According to an ML model of the study of adsorption in HSE06+D4 (starting from r2SCAN+rVV10's structures), the (12-31) Hf2P7Rh12 surface (P-6) has an E_ads of H2O (HSE06+D4) of -1.07 eV.
According to an ML model of the study of adsorption in HSE06+D4 (starting from r2SCAN's structures), the (110) GeSn surface (F-43m) has an E_ads(H) from HSE06+D4 of -0.15 eV.
At the ML model of the study of adsorption in HSE06+D4 (starting from r2SCAN's structures) level, the (001) MnPdPt surface (P4/nmm) shows an E_ads(Cl) from HSE06+D4 of -0.80 eV.
At the ML model of the study of adsorption in HSE06 (starting from r2SCAN+rVV10's structures) level, the (103) surface of InAlTe2 (I-42d) shows an energy of adsorption of CO from the Heyd–Scuseria–Ernzerhof (HSE06) functional of -0.32 eV.